According to ML-HSE, a (001)-oriented surface of WO₃ (P4₂/mcm, No. 132) (from the bulk band edges) has an ionization potential (IP) of 8.7 eV.